(111) β-Mn-type Al2CMo3 surface by an ML model of the study of adsorption in HSE06+D4 (starting from r2SCAN's structures) => HSE06-D4 E_ad of O -1.77 eV
monoclinic BiCl14Cr3CsLi4 (space group C2/m, #12) by ML-r2SCAN+U => formation energy per atom -1.66 eV per atom
monoclinic Bi4Ge3MgO15Ti (space group P21/m, #11) by ML-r2SCAN meta-GGA (remark: without LO-TO splitting) => maximum zone-center phonon frequency (no LO-TO splitting) 860 1/cm
LaIn2Al (space group P4/mmm) by ML-r2SCAN meta-GGA => formation energy per atom -0.47 eV per atom
triclinic Ca3Nb2O9Ra (space group P1, #1), substitutional vanadium impurity at the Nb site by ML-r2SCAN with HSE06 band edges (remark: further charges may be stable) => acceptor ionization energy (0/-) 3.35 eV
SrZr0.25Hf0.75O3/CaZrO3 on KTaO3(001) by an ML model of a dielectric-dependent hybrid+SOC (remark: this method failed a lab check) => VBO (SrZr0.25Hf0.75O3 relative to CaZrO3) -0.05 eV
glassy Zn0.77Mg0.23O by ML-r2SCAN meta-GGA (remark: a learned potential made the glass) => static relative permittivity 11.3
(102) tetragonal LaN6Na2Ru2 surface (space group I4/mmm, #139) by ML-DFT (PBEsol) => work function φ 3.32 eV
sanbornite (BaO5Si2), substitutional C impurity at the O site (C_O) by ML-HSE06 hybrid DFT (remark: further charges may be stable) => acceptor ionization energy (0/-) 3.65 eV
amorphous La0.9Ga0.1O1.5 on monolayer MoS2 by ML-r2SCAN with hybrid band edges (remark: a learned potential made the glass; this method failed a lab check) => conduction band offset (CBO, La0.9Ga0.1O1.5 minus MoS2) 3.70 eV
glassy Hf0.51Si0.36Ti0.13O2 by ML-r2SCAN+rVV10 (remark: a learned potential made the glass) => density 6.00 g cm⁻³
HfOs/Si(001), with interfacial Pt by ML-r2SCAN meta-GGA => specific interface energy γ_i 0.68 J/m²